Estimates for ideal, clean interfaces

surrogate r2SCAN+rVV10 predicts that AlN(11-20) with a Nb2O5(100) overlayer has a work per unit area to separate the interface into two free surfaces of 2.58 J/m^2.
surrogate r2SCAN+rVV10 predicts that the Al(001)/Ga2O3(0001) (corundum type) interface (remark: this method failed a lab check: a work of adhesion's change between two substrates) has a reversible work per unit area to separate the interface into two free surfaces of 1.62 J/m^2.
surrogate r2SCAN+rVV10 gives LaGaO3(110) with a B13C2(0001) overlayer (remark: this method failed a lab check: work of separation) a work per unit area to separate the interface into two free surfaces of 3.58 J/m^2.
surrogate r2SCAN+rVV10 predicts that ScSe(100) with a LaZn5(0001) overlayer has a work per unit area to separate the interface into two free surfaces of 1.36 J/m^2.
surrogate r2SCAN+rVV10 gives Sm(0001) with a Mo5Si3(110) overlayer a work per unit area to separate the interface into two free surfaces of 3.29 J/m^2.
surrogate r2SCAN+rVV10 predicts that c-BN(111)A with a bcc W(110) overlayer (remark: this method failed a lab check: work of separation) has a work per unit area to separate the interface into two free surfaces of 4.25 J/m^2.
surrogate r2SCAN+rVV10 gives MgWO4(010) with a Mn5Ge3(10-10) overlayer (remark: this method failed a lab check: work of separation) a work per unit area to separate the interface into two free surfaces of 0.55 J/m^2.
surrogate r2SCAN+rVV10 gives Pm-3n Mo3Ge(111) on P-3m1 La2O2S(0001) (remark: this method failed a lab check: work of separation) a work per unit area to separate the interface into two free surfaces of 2.48 J/m^2.
surrogate r2SCAN+rVV10 gives Ba3SnO(111) with a Cu2SnTe3(101) overlayer a work per unit area to separate the interface into two free surfaces of 1.52 J/m^2.
surrogate r2SCAN+rVV10 predicts that NbBO4(110) with a WC(10-10) overlayer (remark: this method failed a lab check: work of separation) has a work per unit area to separate the interface into two free surfaces of 1.31 J/m^2.
surrogate r2SCAN+rVV10 predicts that C2/m TaTe2(20-1) on Pm-3n Mo3Si(100) has a work per unit area to separate the interface into two free surfaces of 1.68 J/m^2.
surrogate r2SCAN+rVV10 gives ScGe2(010) with a Ta2N(10-10) overlayer a work per unit area to separate the interface into two free surfaces of 3.23 J/m^2.
surrogate r2SCAN+rVV10 predicts that Zn(0001) on BeAl2O4(100) (olivine structure) (remark: this method failed a lab check: a work of adhesion's change between two substrates) has a reversible work per unit area to separate the interface into two free surfaces of 1.09 J/m^2.
surrogate r2SCAN+rVV10 predicts that Cr5B3(112) with a PdHg(110) overlayer has a work per unit area to separate the interface into two free surfaces of 2.91 J/m^2.
surrogate r2SCAN+rVV10 predicts that Bi(01-12) with an YRh2(110) overlayer has a work per unit area to separate the interface into two free surfaces of 2.45 J/m^2.
surrogate r2SCAN+rVV10 predicts that ZrIr3(100) with a RhTe(10-11) overlayer has a work per unit area to separate the interface into two free surfaces of 3.21 J/m^2.
surrogate r2SCAN+rVV10 predicts that Fm-3m Ag(110) on P4/nmm BiOBr(001) (remark: this method failed a lab check: work of separation) has a work per unit area to separate the interface into two free surfaces of 0.52 J/m^2.
surrogate r2SCAN+rVV10 predicts that Ni3Sn4(100) with a RuB2(110) overlayer has a work per unit area to separate the interface into two free surfaces of 3.57 J/m^2.
surrogate r2SCAN+rVV10 predicts that Mo3Ge(100) with a TaS2(0001) overlayer has a work per unit area to separate the interface into two free surfaces of 2.19 J/m^2.
surrogate r2SCAN+rVV10 gives LaSe(100) with a TbHg(100) overlayer a work per unit area to separate the interface into two free surfaces of 1.33 J/m^2.
surrogate r2SCAN+rVV10 gives tetragonal HfO2(001) with a BaSnF6(10-10) overlayer a work per unit area to separate the interface into two free surfaces of 1.18 J/m^2.
surrogate r2SCAN+rVV10 gives I-4 Cu2ZnGeTe4(001) on Pa-3 RuSe2(100) a work per unit area to separate the interface into two free surfaces of 1.2 J/m^2.
surrogate r2SCAN+rVV10 predicts that WS2(0001) with a Hf5Al3N(10-10) overlayer (remark: this method failed a lab check: work of separation) has a work per unit area to separate the interface into two free surfaces of 0.73 J/m^2.
surrogate r2SCAN+rVV10 gives P63/mmc Pm(0001) on Fm-3m PbSe(100) (remark: this method failed a lab check: work of separation) a work per unit area to separate the interface into two free surfaces of 1.91 J/m^2.